Values estimated by a neural network for possibly hypothetical materials (not calculations).

Calculations on Sc3In6Si3Au11 (C2/m) with ML-r²SCAN yield a width of hyperbolic range of 0.00 eV.
Calculations on In5Fe3SnRu3 (I4/mmm) with ML-r²SCAN yield a reflectance (650 nm) of 53 %.